# ML estimates for known or invented materials (not first-principles results)

two-layer TaFe2I3 by ML-r²SCAN+rVV10 (remark: this method failed a lab check) → work of adhesion 0.282 J/m^2
two-layer MgSe by ML-r²SCAN+rVV10 (remark: this method failed a lab check) → work of adhesion 0.261 J/m^2
bilayer Sb2Se3 by ML-r²SCAN+rVV10 (remark: this method failed a lab check) → work of adhesion 0.302 J/m^2
bilayer SbS2 by ML-r²SCAN+rVV10 (remark: this method failed a lab check) → work of adhesion 0.318 J/m^2
two-layer NaNiPO3F(OH) by ML-r²SCAN+rVV10 (remark: this method failed a lab check) → work of adhesion 0.560 J/m^2
two-layer NbOF3 by ML-r²SCAN+rVV10 (remark: this method failed a lab check) → work of adhesion 0.341 J/m^2
two-layer CrGeTe3 by ML-r²SCAN+rVV10 (remark: this method failed a lab check) → work of adhesion 0.286 J/m^2
bilayer MgIn2Te4 by ML-r²SCAN+rVV10 (remark: this method failed a lab check) → work of adhesion 0.241 J/m^2
two-layer NiTe by ML-r²SCAN+rVV10 (remark: this method failed a lab check) → work of adhesion 0.607 J/m^2
two-layer LaBr2 by ML-r²SCAN+rVV10 (remark: this method failed a lab check) → work of adhesion 0.201 J/m^2
bilayer Cd(SeH)2 by ML-r²SCAN+rVV10 (remark: this method failed a lab check) → work of adhesion 0.268 J/m^2
two-layer CrSBr by ML-r²SCAN+rVV10 (remark: this method failed a lab check) → work of adhesion 0.239 J/m^2
two-layer Ti5V2Te4 by ML-r²SCAN+rVV10 (remark: this method failed a lab check) → work of adhesion 0.410 J/m^2
two-layer NbIrSe4 by ML-r²SCAN+rVV10 (remark: this method failed a lab check) → work of adhesion 0.352 J/m^2
bilayer TaB2S3 by ML-r²SCAN+rVV10 (remark: this method failed a lab check) → work of adhesion 0.327 J/m^2